Estimated by a model fitted to DFT

cubic Cr(110) on cubic Fe(110) by ML-predicted r2SCAN+rVV10 -> ideal work of separation (W_sep) 5.76 J m⁻²
trigonal BaMg2P2(0001) on orthorhombic ZrO2(100) by ML-predicted r2SCAN+rVV10 -> ideal work of separation (W_sep) 1.34 J m⁻²
hexagonal Cr2AlC(10-10) on monoclinic Ga2O3(100) by ML-predicted r2SCAN+rVV10 (remark: this method failed a lab check: work of separation) -> ideal work of separation (W_sep) 0.99 J m⁻²
trigonal Pr2O3(0001) on triclinic Bi4O7(010) by ML-predicted r2SCAN+rVV10 -> ideal work of separation (W_sep) 1.26 J m⁻²
film of Cr(110) on thortveitite-structured Y2Si2O7(111) by ML-predicted r2SCAN+rVV10 (remark: this method failed a lab check: a work of adhesion's change between two substrates) -> separation work 1.58 J m⁻²
film of AgMg(110) on Hf-terminated aluminium diboride-structured HfB2(0001) by ML-predicted r2SCAN+rVV10 (remark: this method has passed no lab check, and failed one on pairs that react) -> separation work 3.01 J m⁻²
tetragonal SrGa4(112) on cubic FeRh(110) by ML-predicted r2SCAN+rVV10 -> ideal work of separation (W_sep) 2.43 J m⁻²
film of Cr(110) on C40-structured TaSi2(11−21) by ML-predicted r2SCAN+rVV10 (remark: this method has passed no lab check, and failed one on pairs that react) -> separation work 4.24 J m⁻²
cubic ScAl3(111) on orthorhombic SrZnO2(100) by ML-predicted r2SCAN+rVV10 (remark: this method failed a lab check: work of separation) -> ideal work of separation (W_sep) 1.41 J m⁻²
P42/mnm IrO2(101) on P-3m1 HfTe2(0001) by ML-predicted r2SCAN+rVV10 -> ideal work of separation (W_sep) 0.46 J m⁻²
cubic DyH2(111) on monoclinic NbTe2(20-1) by ML-predicted r2SCAN+rVV10 -> ideal work of separation (W_sep) 1.41 J m⁻²
monoclinic CuAl(10-1) on tetragonal MoO2(100) by ML-predicted r2SCAN+rVV10 -> ideal work of separation (W_sep) 1.78 J m⁻²
hexagonal Ru7B3(11-20) on cubic V3Ge(110) by ML-predicted r2SCAN+rVV10 -> ideal work of separation (W_sep) 6.37 J m⁻²
rhombohedral LiPb(10-11) on cubic Co(111) by ML-predicted r2SCAN+rVV10 -> ideal work of separation (W_sep) 2.15 J m⁻²
Pm-3m HfRu(100) on R32 Ni3S2(10-11) by ML-predicted r2SCAN+rVV10 -> ideal work of separation (W_sep) 3.5 J m⁻²
cubic InSb(110) on rhombohedral RbLaSe2(10-14) by ML-predicted r2SCAN+rVV10 -> ideal work of separation (W_sep) 0.4 J m⁻²
Fm-3m Cu(110) on I41/a CaZnF4(001) by ML-predicted r2SCAN+rVV10 (remark: this method failed a lab check: work of separation) -> ideal work of separation (W_sep) 0.65 J m⁻²
cubic Co(111) on monoclinic SnNb2O6(001) by ML-predicted r2SCAN+rVV10 (remark: this method failed a lab check: work of separation) -> ideal work of separation (W_sep) 1.55 J m⁻²
hexagonal Hf(10-11) on cubic C(111) by ML-predicted r2SCAN+rVV10 (remark: this method failed a lab check: work of separation) -> ideal work of separation (W_sep) 5.75 J m⁻²
orthorhombic Cr3C(010) on cubic Th(111) by ML-predicted r2SCAN+rVV10 -> ideal work of separation (W_sep) 3.74 J m⁻²
hexagonal WB2(10-12) on hexagonal AlN(10-10) by ML-predicted r2SCAN+rVV10 (remark: this method failed a lab check: work of separation) -> ideal work of separation (W_sep) 2.07 J m⁻²
tetragonal Gd2BiO2(001) on tetragonal Cu2CdGeTe4(001) by ML-predicted r2SCAN+rVV10 (remark: this method failed a lab check: work of separation) -> ideal work of separation (W_sep) 2.22 J m⁻²
monoclinic TaSe3(001) on orthorhombic AuSn4(110) by ML-predicted r2SCAN+rVV10 -> ideal work of separation (W_sep) 0.55 J m⁻²
tetragonal Na4OI2(001) on orthorhombic RuSb2(110) by ML-predicted r2SCAN+rVV10 -> ideal work of separation (W_sep) 0.25 J m⁻²